Surrogate-model predictions

| Formula | Functional | Remark | Result |
|---|---|---|---|
| ZrSi (001) on top of WSe2 (0001) | ML-r2SCAN+rVV10 | this method failed a lab check: work of separation | work per unit area to separate the interface into two free surfaces 0.63 J/m² |
| Ga (001) on top of As2S3 (010) | ML-r2SCAN+rVV10 | this method failed a lab check: work of separation | work per unit area to separate the interface into two free surfaces 0.39 J/m² |
| Hf2Ge (211) on top of SrMg2N2 (0001) | ML-r2SCAN+rVV10 | this method failed a lab check: work of separation | work per unit area to separate the interface into two free surfaces 1.62 J/m² |
| LaRh (010) on top of YGe3 (001) | ML-r2SCAN+rVV10 | - | work per unit area to separate the interface into two free surfaces 1.93 J/m² |
| Ta3Al2C (100) on top of In (101) | ML-r2SCAN+rVV10 | - | work per unit area to separate the interface into two free surfaces 2.43 J/m² |
| wolframite-type ZnWO4 (010)–Mg (0001) interface | ML-r2SCAN+rVV10 | this method failed a lab check: a work of adhesion's change between two substrates | reversible work per unit area to separate the interface into two free surfaces 1.09 J/m² |
| LaNi2 (110) on top of YSe (100) | ML-r2SCAN+rVV10 | - | work per unit area to separate the interface into two free surfaces 1.55 J/m² |
| CuAu(101) on HfN(001) (rock salt structure) | ML-r2SCAN+rVV10 | this method has passed no lab check, and failed one on pairs that react | reversible work per unit area to separate the interface into two free surfaces 2.74 J/m² |
| I-43d Y2C3(100) on P4/mmm TiAlN2(110) [rock salt (100)] | ML-r2SCAN+rVV10 | - | work per unit area to separate the interface into two free surfaces 1.38 J/m² |
| Ta5B6 (010) on top of Ag2MoO4 (110) | ML-r2SCAN+rVV10 | this method failed a lab check: work of separation | work per unit area to separate the interface into two free surfaces 2.37 J/m² |
| Sn (101) on top of HfSi2 (001) | ML-r2SCAN+rVV10 | - | work per unit area to separate the interface into two free surfaces 1.5 J/m² |
| bcc W (110) on top of Pd (111) | ML-r2SCAN+rVV10 | - | work per unit area to separate the interface into two free surfaces 5.32 J/m² |
| FePd (101) on top of Ir (110) | ML-r2SCAN+rVV10 | - | work per unit area to separate the interface into two free surfaces 4.47 J/m² |
| V3Si (110) on top of BeTe (110) | ML-r2SCAN+rVV10 | this method failed a lab check: work of separation | work per unit area to separate the interface into two free surfaces 2.3 J/m² |
| monazite-type LaPO4 (001)–Nb (110) interface | ML-r2SCAN+rVV10 | this method failed a lab check: a work of adhesion's change between two substrates | reversible work per unit area to separate the interface into two free surfaces 1.18 J/m² |
| Ho (10-11) on top of Pt (111) | ML-r2SCAN+rVV10 | - | work per unit area to separate the interface into two free surfaces 5 J/m² |